Surrogate-model predictions for materials that may not exist

formula & space group & method & σ$_{abs}$/V for a small spherical nanoparticle in water at λ = 700–1350 nm [μm²/μm³] \\
\hline
TaNbW$_{2}$ & P4/mmm, #123 & ML-r2SCAN & 4.36 \\
Ta$_{2}$NbPt & P4$_{2}$/mmc, #131 & ML-r2SCAN & 3.25 \\
Fe$_{8}$Co$_{3}$Au & P4/nmm, #129 & ML-r2SCAN & 5.25 \\
Sr$_{2}$Pd$_{2}$Ca & C2/c, #15 & ML-r2SCAN & 7.55 \\
NaMg$_{2}$Nb$_{2}$ & I4mm, #107 & ML-r2SCAN & 4.94 \\
Mg$_{4}$ScSn$_{14}$Au$_{3}$ & F$\bar{4}$3m, #216 & ML-r2SCAN & 2.92 \\
RuRh$_{2}$Zn$_{3}$ & P$\bar{3}$m1, #164 & ML-r2SCAN & 6.84 \\
Sc$_{6}$IrPt & I4/mmm, #139 & ML-r2SCAN & 6.43 \\
Ba2Rh3IrGe4 & P1 & ML-r2SCAN & 6.21 \\
Mg$_{6}$Zn$_{5}$Se & Immm, #71 & ML-r2SCAN & 2.25 \\
Pd8AgLa2 & Immm & ML-r2SCAN & 5.15 \\
Dy$_{2}$NiAl$_{6}$ & Pbam, #55 & ML-r2SCAN & 4.22 \\
Sr4RuRh & C2/c & ML-r2SCAN & 7.17 \\
BaIn$_{3}$ & Cmcm, #63 & ML-r2SCAN & 4.45 \\
Y$_{12}$Mn$_{4}$Ru$_{2}$Pt$_{3}$ & P$\bar{3}$m1, #164 & ML-r2SCAN & 5.84 \\
Ti$_{4}$MoN$_{5}$ & I4/m, #87 & ML-r2SCAN & 2.47 \\
Eu6SbAs2Se3 & C2/m & ML-r2SCAN & 6.09 \\
AlRh$_{4}$ZnGa$_{2}$ & P4/mmm, #123 & ML-r2SCAN & 6.28 \\
Hf$_{2}$AlIn & P4/mmm, #123 & ML-r2SCAN & 6.84 \\
Zr3Ag2Ga4 & C2/m & ML-r2SCAN & 5.28 \\
DyNiSb$_{2}$ & P4/nmm, #129 & ML-r2SCAN & 6.16 \\
Zn$_{3}$Cu$_{12}$Au & Immm, #71 & ML-r2SCAN & 1.06 \\
SrSc$_{4}$Ni$_{5}$ & P4/mmm, #123 & ML-r2SCAN & 7.19 \\
La$_{8}$Ag & I4/mmm, #139 & ML-r2SCAN & 2.92 \\